According to ML-r2SCAN+U, FeCdMg30O32 [P4/mmm, #123] (for T = 300 K) has a median lifetime (heat carriers) of 33.7 ps.